Estimates, from a fitted model

For each compound: ML-estimated melting point [kelvin]; ML-estimated Young's modulus [gigapascals]; ML-estimated average volume per atom [Å^3]; ML-estimated bulk modulus [gigapascals]; ML-estimated Debye temperature θ_D [K]
K3MnTcAlF12, 970, 58, 14.4, 48.4, 350
Cs3PrBr6, 1000, 15.7, 43, 13.2, 110
PrBO3, 1800, 140, 12.1, 120, 460
VPtAs [Pnma], 1400, 157, 15.1, 171, 270
Rb2.94K0.06CeF6 [Fm-3m], 1200, 36.4, 22, 30.3, 230
YNi4Au, 1600, 183, 14.2, 157, 340
TeCl2, 480, 21.1, 30, 14.9, 150
SrY2, 1200, 33.7, 40, 26.4, 190
Rb3AlAs2, 1000, 20.5, 35, 18.8, 160
W5Ga3, 2000, 288, 15.1, 248, 360
KLi2, 410, 5.9, 36, 7.3, 190
Pb0.79Sn0.21Se, 1300, 67, 28, 52, 180
HfIr, 3100, 159, 17.2, 213, 230
Sb2Hg17 [P63/mmc], 400, 18.7, 25, 33.9, 80
Rb2I6Se, 690, 15.0, 41, 13.6, 110
TaGa2 [P63/mmc], 1500, 194, 16.7, 133, 330
InCoO3, 1800, 219, 10.3, 204, 470
RbAlH4, 500, 15.4, 17.6, 10.1, 230
Rb6V3Ag5S13, 1000, 25.8, 27, 21.5, 180
In2CoSi, 1000, 133, 17.9, 102, 310
GaSe0.44Te0.56, 1100, 43.2, 27, 33.6, 190
WGe, 2000, 294, 15.2, 227, 400
Re2O3, 1700, 259, 10.8, 258, 430
CaP, 1700, 83, 24, 58, 410